Surrogate-model predictions

ML-estimated r2SCAN+rVV10 run on YbPd(111) on a Mo2N(001) substrate finished: W_sep = 2.88 J m⁻²
ML-estimated r2SCAN+rVV10 run on Fe3C(110) on a WS2(0001) substrate (remark: this method failed a lab check: work of separation) finished: W_sep = 0.75 J m⁻²
ML-estimated r2SCAN+rVV10 run on Pm-3n Nb3Sn(111) on P63/mmc Zr2InN(0001) finished: W_sep = 3.46 J m⁻²
ML-estimated r2SCAN+rVV10 run on cubic GaN(110) on a ScNiBi(110) substrate finished: W_sep = 1.96 J m⁻²
ML-estimated r2SCAN+rVV10 run on TiB(101) on an Au(111) substrate finished: W_sep = 4.09 J m⁻²
ML-estimated r2SCAN+rVV10 run on P63/mmc ZrNi3(0001) on I4/mcm Ir3Si(101) finished: W_sep = 5.21 J m⁻²
ML-estimated r2SCAN+rVV10 run on TiSe2(0001) on a Zr2Se(010) substrate finished: W_sep = 1.95 J m⁻²
ML-estimated r2SCAN+rVV10 run on Cu(100) on a NaInS2(10-14) substrate (remark: this method failed a lab check: work of separation) finished: W_sep = 1.22 J m⁻²
ML-estimated r2SCAN+rVV10 run on Pbam Y4C5(100) on P6/mmm YGa2(11-20) finished: W_sep = 1.47 J m⁻²
ML-estimated r2SCAN+rVV10 run on Ti2Se(010) on a NbSe2(0001) substrate finished: W_sep = 1.95 J m⁻²
ML-estimated r2SCAN+rVV10 run on Pb(001) in contact with MgTiO3(10−14) (remark: this method failed a lab check: a work of adhesion's change between two substrates) finished: W_sep = 0.41 J m⁻²
ML-estimated r2SCAN+rVV10 run on Sr(111) in contact with AlF3(01−12) (remark: this method failed a lab check: a work of adhesion's change between two substrates) finished: W_sep = 0.9 J m⁻²